Output of a DFT surrogate for possibly hypothetical materials

[ML-HSE] Na4CeAc3Se8 (R-3m): estimated band gap = 3.2 eV
[ML-r²SCAN] Pd2GeAl (Fm-3m), (331) surface plane: work function = 4.7 eV
[ML-r²SCAN+rVV10 with HSE06 band edges] orthorhombic MgSiN2(120)/tetragonal CaO2(001) heterointerface: valence offset (film less substrate) = 1.1 eV
[ML-r²SCAN] Al2In3As2N3 (P-4m2): mean electron effective mass = 0.13 electron masses
[ML-r²SCAN+rVV10 with HSE06 band edges] P-6m2 MoP(10-11) on F-43m CdSe(110) (remark: this method failed a lab check): electron barrier = -0.1 eV
[ML-r²SCAN] FrNaTe (P4/nmm): static dielectric constant = 8
[ML-r²SCAN] SrMoN3 (P2_1/m): formation energy = -0.7 eV per atom
[ML-r²SCAN] Sr2NdSbO6 (P2_1/c), at a temperature of 300 K: isotopically pure lattice thermal conductivity = 2.6 W/(m K)
[ML-r²SCAN+U] IrWO6 (R-3): shear modulus = 86 GPa
[ML-r²SCAN+rVV10] C17H12F4O (C2/c): mean electron effective mass = 6 electron masses
[ML-r²SCAN] NbV/a-Al2O3 gate stack (remark: a learned potential made the glass): unrelaxed work of separation = 3.0 J/m²
[ML-r²SCAN+rVV10 with HSE06 band edges] cubic BaF2(111)/cubic InP(110) heterointerface: valence offset (film less substrate) = -5.0 eV
[ML-HSE06 + spin-orbit coupling] In0.25Al0.75As/GaAs0.5Sb0.5 on GaSb(001) (remark: this method failed a lab check): hole barrier from the first layer into the second = -0.6 eV
[ML-r²SCAN+rVV10 with HSE06 band edges] 1L SnO supported on Ti(10-11) (remark: this method failed a lab check): electron barrier = 1.7 eV
[ML-r²SCAN] YTiPd4Ga2 (R-3m): estimated band gap = 0.0 eV
[ML-r²SCAN] InVO3 (P6_3mc), (10-10) surface plane, from the bulk band edges: ionization potential = 4.5 eV